A fitted model's guesses for possibly hypothetical materials.

- Cu3F12HfRb2 (R-3m): ML-r²SCAN shifted to the HSE06 gap optical birefringence at 589 nm 0.055
- RbTl(CO3)2 (C2/c): ML-r²SCAN shifted to the HSE06 gap optical birefringence at 589 nm 0.215